# Predictions of a model fitted to DFT for real and hypothetical materials

When Ba2Cu2Te2O [P-1] is calculated with ML-r2SCAN+rVV10, the energy distance from the lowest conduction band to the next is 0.45 eV. We ran ML-r2SCAN+rVV10 on Tl2CdCl8 [C2/m] and found that its energy distance from the lowest conduction band to the next is 1.09 eV. When FrKLiCl3 [Pna2_1] is calculated with ML-r2SCAN+rVV10, the energy distance from the lowest conduction band to the next is 0.89 eV. We ran ML-r2SCAN on ZnGa2Te2S2 [Pm] and found that its energy distance from the lowest conduction band to the next is 0.57 eV. We ran ML-r2SCAN on Na2CuAsS4 [I-4] and found that its energy distance from the lowest conduction band to the next is 1.27 eV. When Bi5Te3Cl12 [R-3c] is calculated with ML-r2SCAN+rVV10, the energy distance from the lowest conduction band to the next is 0.03 eV. When C10H18O5 [C2] is calculated with ML-r2SCAN+rVV10, the energy distance from the lowest conduction band to the next is 0.18 eV. We ran ML-r2SCAN+rVV10 on C6H12Li2O12Se2 [P-1] and found that its energy distance from the lowest conduction band to the next is 0.26 eV. We ran ML-r2SCAN on K3NpO4(O2) [P21/c] and found that its energy distance from the lowest conduction band to the next is 0.01 eV. When C9H12As4O [P-1] is calculated with ML-r2SCAN+rVV10, the energy distance from the lowest conduction band to the next is 0.08 eV. When Li3Ti4Ag3W2O17 [Cmcm] is calculated with ML-r2SCAN, the energy distance from the lowest conduction band to the next is 0.03 eV. We ran ML-r2SCAN on K3Hg2Br2F5 [I4/mmm] and found that its energy distance from the lowest conduction band to the next is 1.64 eV. When TlBaSbS4 [P4_2/mbc] is calculated with ML-r2SCAN+rVV10, the energy distance from the lowest conduction band to the next is 0.04 eV. When As12H18Cl4N4Zn [P-1] is calculated with ML-r2SCAN+rVV10, the energy distance from the lowest conduction band to the next is 0.08 eV. When C10H16ClN3Se3 [P-1] is calculated with ML-r2SCAN+rVV10, the energy distance from the lowest conduction band to the next is 0.06 eV. We ran ML-r2SCAN+rVV10 on Rb2Li2TiTe4 [Cmcm] and found that its energy distance from the lowest conduction band to the next is 0.03 eV.